| Crystal | Symmetry | Functional | Plasma frequency [eV] |
|---|---|---|---|
| VPd<sub>4</sub>Ir<sub>3</sub> | #71 | ML-r2SCAN | 4.5 |